Rough figures, taken from calculations and perturbed at random.

For substitutional Tl on Ge or Si sites at the Ge/Si0.25Ge0.75(001) interface (0.79×10¹⁴ cm⁻²) (remark: the alloy is an ordered stand-in), approximate r²SCAN gives the interfacial segregation energy relative to bulk Si0.25Ge0.75 as -0.10 eV.
The approximate HSE06 value of the interfacial segregation energy relative to bulk Al0.25Ga0.75N for Be_Al or Be_Ga at the Al0.25Ga0.75N/GaN(0001) interface (2.85×10¹⁴ cm⁻²) is about -0.04 eV.
Q: What is the approximate HSE06 energy of the substitutional solute deep inside the Ge region, relative to the primary interface site for silicon occupying the germanium site at the interface of GaAs grown on (110)-oriented germanium (1.46×10¹⁴ cm⁻²)? A: 0.08 eV.
The approximate HSE06 data give the partitioning energy (bulk Si0.5Ge0.5 minus bulk Ge) for Tl substituting for Ge or Si at the interface between Si0.5Ge0.5 and the Ge(001) substrate (1.55×10¹⁴ cm⁻²) (remark: the alloy is an ordered stand-in) as about 0.3 eV.
The approximate HSE06 value of the interfacial segregation energy (Si bulk reference) for substitutional Pb on Ge or Si sites at the Ge/Si(001) interface (1.69×10¹⁴ cm⁻²) is about -0.12 eV.
The value we adopt for the approximate HSE06 (0/-) CTL below the CBM of the (N_B–C_B) defect complex in hexagonal boron nitride is 1.3 eV.
This section concerns a Σ = 7 (123) CSL boundary in molybdenum with its crowded site vacant in a 2-fold cell, whose segregation energy per point defect in approximate r²SCAN (Ansatz, on a learned potential's structure, coarse mesh) is -1.55 eV.
In the case of a bilayer with InSe on top of HgI2 (remark: this method failed a lab check: barrier for holes), the ΔEv (bottom layer relative to the top layer) from approximate r²SCAN+rVV10 with HSE06 band edges is 0.0 eV.
Applied to the (Sb_Sn–Ga_Sn) defect complex in rutile tin dioxide (P42/mnm), approximate HSE06 gives the (2+/+) CTL below the CBM as 2.75 eV.
Next is the (Va_Mo–C_S) defect complex in 2H-molybdenum disulfide (P63/mmc) (remark: C_S–v_Mo(-2) can rearrange into a lower defect; C_S–v_Mo can rearrange into a lower defect), where approximate HSE06 puts the (-/2-) CTL above the VBM at 1.55 eV.
Entry for the (H_i–Va_Ga) defect complex in IGZO (P2/m, alloy in an ordered configuration) (remark: the host may rearrange around v_Ga–H_i(0)): approximate HSE06 metastable (0/-) CTL below the CBM = about 1.73 eV.
